Predictions of a model fitted to DFT for known or invented materials

CuGaF5 (C2/m) by ML-r2SCAN+U -> me* 16.3 m_e
Ba2BiNbO6 (R-3) by ML-r²SCAN -> me* 0.70 m_e
NaInThCl6 (P-31c) by ML-r2SCAN+rVV10 -> me* 13.1 m_e
C8H5ClO3 (P2_1/c) by ML-r2SCAN+rVV10 -> me* 5.7 m_e
LiPd(SO4)2 (P-1) by ML-r²SCAN -> me* 8.4 m_e
Hf7O13 (P-1) by ML-r2SCAN+U -> me* 2.72 m_e
PbU2Se5 (P21/c) by ML-r2SCAN+rVV10 -> me* 11.4 m_e
Zn7Ti5O18 (P1) by ML-r2SCAN+U -> me* 7.3 m_e